compound, space group, functional, average electron effective mass [m_0]
Cu2HgC2S5, Cm, ML-HSE06+SOC, 0.53
CsCaCuBr4, P21/m, ML-r²SCAN+rVV10, 0.39
C11H13FN2O5S, P-1, ML-r²SCAN+rVV10, 8.4
RbNaF2, P4/nmm, ML-DFT-r2SCAN, 0.52